Neural-network predictions for known or invented materials (not first-principles results)

| compound | space group | case | functional | remark | transition level above valence band (0/-1) [eV] |
|---|---|---|---|---|---|
| MgBeSn2As4 | #82 | As-site N | ML-r²SCAN+rVV10 with HSE06 band edges | further charges may be stable | 1.16 |
| Ti2AlAgO6 | #24 | O-site C | ML-HSE06 | further charges may be stable | 1.74 |
| NaVO3NH3 | #173 | native N interstitial | ML-r²SCAN with HSE06 band edges | further charges may be stable | 3.09 |
| Ca3Al2Si3O12 | Ia-3d | Cr on Al's site | ML-r²SCAN with HSE06 band edges | further charges may be stable | 6.07 |
| SrClF | #129 | Sr-site Ag | ML-DD-RSH-CAM | further charges may be stable | 3.56 |
| ZnGeAsP | Cc | Li on Zn's site | ML-HSE06 | further charges may be stable | 0.02 |
| Lu2Mo3O12 | Pbcn | interstitial Lu | ML-r²SCAN with HSE06 band edges | further charges may be stable | 5.28 |
| K3NdP2S8 | #14 | S-site N | ML-HSE06 | further charges may be stable; 4f levels left out | 1.02 |
| Au2HgTeSe2S2 | C2/c | S vacancy | ML-DD-RSH-CAM | further charges may be stable | 1.00 |
| CdNb2Ag2O7 | #155 | Nb-site W | ML-HSE06 | further charges may be stable | 3.00 |
| Rb2Li14Pb3O14 | Immm | N on O's site | ML-DD-RSH-CAM | further charges may be stable | 3.24 |
| HfSiO4 | #141 | Hf-site Co | ML-HSE06 | further charges may be stable | 0.91 |
| ZnZrN2 | #156 | Zr-site Ga | ML-DD-RSH-CAM | further charges may be stable | 0.24 |
| In4AsP3 | #38 | P-site C | ML-r²SCAN+rVV10 with HSE06 band edges | further charges may be stable | 0.02 |
| MgCd2ZnTe4 | #82 | Mg-site Li | ML-r²SCAN+rVV10 with HSE06 band edges | further charges may be stable | 0.11 |
| PdGeO4 | #12 | Pd-site Ru | ML-r²SCAN+rVV10 with HSE06 band edges | further charges may be stable | 2.81 |
| Ca2TaN3 | #36 | native N interstitial | ML-HSE06 | further charges may be stable | 2.14 |
| n = 2 Ruddlesden–Popper Ba3Hf2S7 | - | vacancy on the Ba sublattice | ML-DD-RSH-CAM | further charges may be stable | 0.71 |
| GeSi2As3 | #12 | As-site C | ML-HSE06 | further charges may be stable | 0.17 |
| Ge2TeS | #160 | interstitial Pt atom | ML-DD-RSH-CAM | further charges may be stable | 0.21 |
| Ba2HfO4 | #139 | O-site N | ML-r²SCAN with HSE06 band edges | further charges may be stable | 1.96 |
| Sr2YSbO6 | #14 | Sb-site Si | ML-r²SCAN with HSE06 band edges | further charges may be stable | 1.66 |
| AgBi2VO6 | #146 | Ag-site Co | ML-HSE06 | further charges may be stable | 2.58 |
| CrSbS | #14 | S-site C | ML-r²SCAN with HSE06 band edges | further charges may be stable | 0.27 |
| ZrW2O8 | P213 | interstitial H | ML-HSE06 | further charges may be stable | 4.58 |
| K2Li14Pb3O14 | #71 | vacancy on the K sublattice | ML-DD-RSH-CAM | further charges may be stable | 1.74 |
| CoPdPt2O6 | #65 | O-site N | ML-HSE06 | further charges may be stable | 0.79 |
| Li2BaTe2 | I4/mmm | K on Ba's site | ML-r²SCAN with HSE06 band edges | further charges may be stable | 0.09 |
| C15H9Br2NO3 | #2 | vacancy on the C sublattice | ML-HSE06 | further charges may be stable | 2.90 |
| AgInP2Se6 | #163 | Se-site As | ML-r²SCAN+rVV10 with HSE06 band edges | further charges may be stable | 0.85 |
| Zn3TeSe2 | Cc | N on Se's site | ML-r²SCAN+rVV10 with HSE06 band edges | further charges may be stable | 0.05 |
| Si | #194 | substitutional Ti impurity | ML-r²SCAN with HSE06 band edges | further charges may be stable | 0.81 |